Machine-learning estimates for materials that may not exist (not simulated directly)

RbCuIBr6 (P1)
functional: ML-r²SCAN+rVV10 shifted to the HSE06 gap
limiting efficiency of a 0.5-micrometre-thick solar cell based on the direct absorption spectrum: 22.7 %

ScTi2Rh9 (P4/mmm)
functional: ML-r²SCAN
average sound velocity: 3.79 km s⁻¹

LaTh2ON3 (R-3m)
functional: ML-r²SCAN+rVV10
electron effective mass me* along the c direction: 1.30 m₀

Na3Ta(CO3)(AsO4) (Pnma)
functional: ML-r²SCAN+U shifted to the HSE06 gap
νd: 28.1

La2PtGa (P4/mmm)
functional: ML-r²SCAN
ε2 at 0.75 eV excluding the intraband (Drude) term: 43.7

Zn2FeSe3 (Cc)
functional: ML-r²SCAN and PBEsol+U
intensity of the strongest IR band: 189 km/mol

Cd4Te3Se (P-43m), F on Se's site, in the growth that favours it most
functional: ML-r²SCAN+rVV10 with HSE06 band edges
remark: further charges may be stable
defect formation energy at the valence band maximum (q = +1): 0.33 eV

Mg3PN (Pnma)
functional: ML-r²SCAN+SOC
r2SCAN Eg w/ SOC: 2.06 eV

InPoBr (P3m1)
functional: ML-HSE
predicted band-gap energy (incl. SOC): 0.63 eV

Mg2AlIr12Pt (P4/mmm)
functional: ML-r²SCAN
electrical resistivity times electron mean free path (ρ·λ) for transport along the best axis: 7.8 ×10⁻¹⁶ Ω m²

Rb3Zn2CuAs3O12 (Pm)
functional: ML-r²SCAN
single-crystal elastic constant C11: 69 GPa

La2Mn2C2N (C2/m)
functional: ML-r²SCAN
ε2 at 2 eV excluding the intraband (Drude) term: 15.2